Estimates for ideal, clean interfaces

crystal	method	remark	work of separation [J/m²]
Rb2S3(010) covered by RuAl(100)	estimated r2SCAN+rVV10	this method failed a lab check: work of separation	3.36
Pnnm CuSe2(101) on Cmcm CaPtO3(011)	estimated r2SCAN+rVV10	this method failed a lab check: work of separation	1.25
CaTiO3(001) covered by SrHg(110)	estimated r2SCAN+rVV10	this method failed a lab check: work of separation	1.45
CsPbCl3(100) covered by ZrTe2(0001)	estimated r2SCAN+rVV10	this method failed a lab check: work of separation	0.25
ZrAl3(101) covered by MnPt(110)	estimated r2SCAN+rVV10	-	3.6
CdBr2(0001) covered by Sc3InN(111)	estimated r2SCAN+rVV10	this method failed a lab check: work of separation	1.58
interface between Ba(110) and TiO2(110) (rutile structure)	estimated r2SCAN+rVV10	this method failed a lab check: a work of adhesion's change between two substrates	2.01
I4/mmm MoSi2(101) on Fm-3m Cu(110)	estimated r2SCAN+rVV10	-	3.35
interface between Mg(0001) and KMgF3(110) (cubic perovskite structure)	estimated r2SCAN+rVV10	this method failed a lab check: a work of adhesion's change between two substrates	0.53
V(110) on Li2O(110) (antifluorite structure)	estimated r2SCAN+rVV10	this method failed a lab check: a work of adhesion's change between two substrates	1.59
Pbcn Mo2C(010) on I4/mcm Co2B(110)	estimated r2SCAN+rVV10	-	5.23
Cu(100) covered by AlB2(0001)	estimated r2SCAN+rVV10	-	3.44
SrS2(112) covered by TiNiSn(110)	estimated r2SCAN+rVV10	-	2.28
CuInSe2(103) covered by WC(11-20)	estimated r2SCAN+rVV10	this method failed a lab check: work of separation	2.39
interface between Ag(001) and NiSi(011) (MnP structure)	estimated r2SCAN+rVV10	this method has passed no lab check, and failed one on pairs that react	2.21
Pt2Ge3(201) covered by Pd2Ge(10-10)	estimated r2SCAN+rVV10	-	2.52
RbDyO2(10-14) covered by NdPt2(110)	estimated r2SCAN+rVV10	this method failed a lab check: work of separation	1.38
Pd(110) covered by LuIr2(110)	estimated r2SCAN+rVV10	-	4.04
interface between Os(0001) and RuO2(110) (rutile structure)	estimated r2SCAN+rVV10	this method has passed no lab check, and failed one on pairs that react	2.5
LiC(011) covered by YRh2(110)	estimated r2SCAN+rVV10	this method failed a lab check: work of separation	2.07
CsPbCl3(110) covered by PtSi(101)	estimated r2SCAN+rVV10	this method failed a lab check: work of separation	0.66
FePt(101) covered by TaO2(110)	estimated r2SCAN+rVV10	-	1.71
V2B3(010) covered by LuRh2(110)	estimated r2SCAN+rVV10	-	4.65
Li3N(11-20) covered by Ag2ZnSiS4(010)	estimated r2SCAN+rVV10	-	1.62
LaCuO2(11-20) covered by Nb3S4(11-20)	estimated r2SCAN+rVV10	this method failed a lab check: work of separation	0.84
P-6m2 MoP(10-11) on Fm-3m NaCl(100)	estimated r2SCAN+rVV10	this method failed a lab check: work of separation	0.44
interface between AgMg(110) and SrO(001) (rock salt structure)	estimated r2SCAN+rVV10	this method failed a lab check: a work of adhesion's change between two substrates	0.7
CaO(100) covered by InGaO3(0001)	estimated r2SCAN+rVV10	-	1.08
Pm-3m Ca3SnO(110) on P-421m BaS3(001)	estimated r2SCAN+rVV10	-	1.83
Pt(111) covered by FeRh(100)	estimated r2SCAN+rVV10	-	5.65
NbAu2(11-20) covered by Fe(110)	estimated r2SCAN+rVV10	-	4.71
ZrMo2(100) covered by Ru(10-11)	estimated r2SCAN+rVV10	-	5.14